ML estimates for materials that may not exist (not calculations)

We ran ML-r²SCAN on Gd2CaCs7B15O30 (space group R32) and found that its electron eff. mass (ab plane) is 0.72 m₀.

We ran ML-r²SCAN on BeKSbO4 (space group I-4) and found that its electron eff. mass (ab plane) is 0.58 m₀.

When the copper aluminum vanadium oxide Cu30AlVO32 (space group P4/mmm) is calculated with ML-r2SCAN+U, the electron eff. mass (ab plane) is 1.68 m₀.

We ran ML-r²SCAN on the calcium zinc neptunium oxide CaZn2NpO6 (space group R3) and found that its electron eff. mass (ab plane) is 7.1 m₀.

When the potassium europium magnesium antimonide K2EuMgSb2 (space group P-4m2) is calculated with ML-r2SCAN+rVV10, the electron eff. mass (ab plane) is 0.42 m₀.

We ran ML-r²SCAN on BaInIO6 (space group P312) and found that its electron eff. mass (ab plane) is 0.50 m₀.

When Ag3SBr (space group R3) is calculated with ML-r²SCAN, the electron eff. mass (ab plane) is 0.246 m₀.

We ran ML-r²SCAN on Na2LiY2Np3O15 (space group R-3m) and found that its electron eff. mass (ab plane) is 24.0 m₀.

When Sr8AgP5 (space group I-4) is calculated with ML-r2SCAN+rVV10, the electron eff. mass (ab plane) is 3.8 m₀.

We ran ML-r²SCAN on CuMg2SbS4 (space group I-42m) and found that its electron eff. mass (ab plane) is 0.62 m₀.

We ran ML-r2SCAN+rVV10 on Cs3La3CeS8 (space group R-3m) and found that its electron eff. mass (ab plane) is 28.0 m₀.

When the potassium thallium tin fluoride KTlSnF6 (space group P312) is calculated with ML-r²SCAN, the electron eff. mass (ab plane) is 0.82 m₀.

When the yttrium cobalt oxide Y3CoO6 (space group R-3) is calculated with ML-r2SCAN+U, the electron eff. mass (ab plane) is 8.4 m₀.

When the cesium manganese hydride CsMnH3 (space group P63/mmc) is calculated with ML-r²SCAN, the electron eff. mass (ab plane) is 1.71 m₀.

We ran ML-r²SCAN on the lithium strontium fluoride Li3Sr2F7 (space group I4/mmm) and found that its electron eff. mass (ab plane) is 0.63 m₀.

We ran ML-r²SCAN on Zn4ReSi3N9 (space group R-3m) and found that its electron eff. mass (ab plane) is 0.98 m₀.

When Th3As2N2 (space group R-3m) is calculated with ML-r²SCAN, the electron eff. mass (ab plane) is 0.44 m₀.

When the lutetium zinc phosphide LuZn3P3 (space group P63/mmc) is calculated with ML-r²SCAN, the electron eff. mass (ab plane) is 0.37 m₀.

We ran ML-r2SCAN+rVV10 on LiBaScBr6 (space group P-31c) and found that its electron eff. mass (ab plane) is 14.3 m₀.

When Rb4YBiI2O12 (space group R3) is calculated with ML-r²SCAN, the electron eff. mass (ab plane) is 0.65 m₀.

When CsSnSbCl6 (space group P312) is calculated with ML-r2SCAN+rVV10, the electron eff. mass (ab plane) is 1.05 m₀.

When the zinc manganese oxide Zn2MnO4 (space group P4122) is calculated with ML-r2SCAN+U, the electron eff. mass (ab plane) is 3.0 m₀.

We ran ML-r2SCAN+rVV10 on MnBaAsF (space group P4/nmm) and found that its electron eff. mass (ab plane) is 1.91 m₀.

When the thulium silver telluride TmAgTe2 (space group I41md) is calculated with ML-r²SCAN, the electron eff. mass (ab plane) is 0.36 m₀.